Estimates from a network trained on simulations for known or invented materials (not simulated directly).

Pt₅Ga₃ on top of 6H-SiC(0001) | ML-r2SCAN with HSE06 band edges (remark: this method failed a lab check) | n-SBH 1.55 eV
CoPt on top of AlGaN₂(10-10) | ML-DFT (r2SCAN) | interface energy 2.23 J/m²
strontium metaniobate (SrNb₂O₆) in C222₁, Sr vacancy hopping, ion charge: 2, path: the easiest | ML-r2SCAN on a learned potential's paths | migration energy 2.42 eV
SrAl2O4 in P21, (10-1) surface | ML-RPBE | RPBE ΔE_ads(*O) 1.79 eV
MgHgTeS in Cc, (20-1) slab | ML-DFT (r2SCAN) | surface formation energy 0.34 J/m²
glassy Ti₀.₆₈La₀.₃₂O₀.₈₂₆N₀.₆₇₆ | ML-r2SCAN+rVV10 (remark: a learned potential made the glass) | formation energy -2.65 eV/atom
amorphous Hf63Na24B13 oxide | ML-DFT (r2SCAN) (remark: a learned potential made the glass) | static k value 14.4
FeNaK₂Br₆ in P1, Na vacancy hopping, ion charge: 1, path: the easiest | ML-r2SCAN+U+rVV10 on a learned potential's paths | migration energy 0.63 eV
GaAuS₂ in P3m1, (10-12) slab | ML-r2SCAN+rVV10 | surface formation energy 0.39 J/m²
Bi₁₅Ba₈SbO₃₂ in R-3m, (11-20) slab | ML-DFT (r2SCAN) | surface formation energy 0.33 J/m²
glassy Al₀.₅₂Si₀.₄₈O₁.₃₇₆N₀.₂₄₃ | an ML model of a learned potential | density 2.67 g/cm3
RuMo₂Ga₃Y₄Ca₂ in Pmm2 | ML-DFT (r2SCAN) | electron-phonon resistivity at 300 K 102 micro-ohm cm